GeSiO4 (P3121), Al on Ge's site by ML-r2SCAN with HSE06 band edges (remark: further charges may be stable) → charge-state transition level (−/0) referenced to the VBM 2.34 eV
BaMo3O10 (P21/c), Rh on Mo's site by ML-DD-RSH-CAM (remark: further charges may be stable) → charge-state transition level (−/0) referenced to the VBM 2.90 eV
C6H8N6 (C2/c), hydrogen-on-carbon antisite (HC) by ML-r2SCAN with HSE06 band edges (remark: further charges may be stable) → charge-state transition level (−/0) referenced to the VBM 2.33 eV
andalusite-type Al2GeO5, native germanium interstitial (Ge_i) by ML-r2SCAN with HSE06 band edges (remark: further charges may be stable) → charge-state transition level (−/0) referenced to the VBM 4.78 eV
lithium zirconium titanium oxide Li4ZrTiO6 (C2), aluminum on the zirconium site (AlZr) by ML-r2SCAN with HSE06 band edges (remark: further charges may be stable) → charge-state transition level (−/0) referenced to the VBM 1.15 eV
Co2GeS4 (I-42m), lithium on the germanium site (LiGe) by ML-r2SCAN+rVV10 with HSE06 band edges (remark: further charges may be stable) → charge-state transition level (−/0) referenced to the VBM 0.95 eV
KInBiSb2P (Pnma), selenium on the antimony site (SeSb) by ML-r2SCAN+rVV10 with HSE06 band edges (remark: further charges may be stable) → charge-state transition level (−/0) referenced to the VBM 0.74 eV
MgGeSb2 (P-6), antimony-on-germanium antisite (SbGe) by ML-HSE06 hybrid DFT (remark: further charges may be stable) → charge-state transition level (−/0) referenced to the VBM 0.69 eV
Hf2CoIrBi2 (Pm), Hf vacancy by ML-HSE06 hybrid DFT (remark: further charges may be stable) → charge-state transition level (−/0) referenced to the VBM 0.24 eV
lanthanum orthoniobate (C2/c), tungsten on the niobium site (WNb) by ML-r2SCAN with HSE06 band edges (remark: further charges may be stable) → charge-state transition level (−/0) referenced to the VBM 5.00 eV
Bi2Te2Se (R-3m), lead on the bismuth site (PbBi) by ML-r2SCAN+rVV10 with HSE06 band edges (remark: further charges may be stable) → charge-state transition level (−/0) referenced to the VBM 0.00 eV
lutetium zinc copper oxide Lu5Zn2CuO10 (P42/m), lithium on the zinc site (LiZn) by ML-HSE06 hybrid DFT (remark: further charges may be stable) → charge-state transition level (−/0) referenced to the VBM 0.47 eV
AgCuCdGeS4 (I-4), copper vacancy (VCu) by ML-HSE06 hybrid DFT (remark: further charges may be stable) → charge-state transition level (−/0) referenced to the VBM 0.06 eV
BaZn2(PO4)2 (P21/c), chlorine on the oxygen site (ClO) by ML-HSE06 hybrid DFT (remark: further charges may be stable) → charge-state transition level (−/0) referenced to the VBM 4.11 eV
silicon(IV) oxide (C2221), aluminum on the silicon site (AlSi) by ML-HSE06 hybrid DFT (remark: further charges may be stable) → charge-state transition level (−/0) referenced to the VBM 1.48 eV
barium yttrium palladium selenide BaY2PdSe4 (Cmcm), yttrium vacancy (VY) by ML-r2SCAN with HSE06 band edges (remark: further charges may be stable) → charge-state transition level (−/0) referenced to the VBM 0.05 eV
burnt lime (Fm-3m), boron on the calcium site (BCa) by ML-PBE0 (remark: further charges may be stable) → charge-state transition level (−/0) referenced to the VBM 5.33 eV
gallium aluminum arsenide GaAl2As3 (Cc), magnesium on the gallium site (MgGa) by ML-r2SCAN with HSE06 band edges (remark: further charges may be stable) → charge-state transition level (−/0) referenced to the VBM 0.03 eV
gallium monoarsenide (F-43m), tin on the gallium site (SnGa) by ML-r2SCAN with HSE06 band edges (remark: further charges may be stable) → charge-state transition level (−/0) referenced to the VBM 1.59 eV
molybdenum sulfoselenide (P-3m1), niobium on the molybdenum site (NbMo) by ML-HSE06 hybrid DFT (remark: further charges may be stable) → charge-state transition level (−/0) referenced to the VBM 0.09 eV
CdSeO4·H2O (C2/c), native oxygen interstitial (O_i) by ML-r2SCAN with HSE06 band edges (remark: further charges may be stable) → charge-state transition level (−/0) referenced to the VBM 2.87 eV
GaSiAs (Pmn21), native arsenic interstitial (As_i) by ML-r2SCAN with HSE06 band edges (remark: further charges may be stable) → charge-state transition level (−/0) referenced to the VBM 0.74 eV
SiSeS (Cmmm), F on Se's site by ML-HSE06 hybrid DFT (remark: further charges may be stable) → charge-state transition level (−/0) referenced to the VBM 2.13 eV
yttrium bismuth selenide YBiSe3 (P21/m), magnesium on the yttrium site (MgY) by ML-DD-RSH-CAM (remark: further charges may be stable) → charge-state transition level (−/0) referenced to the VBM 0.06 eV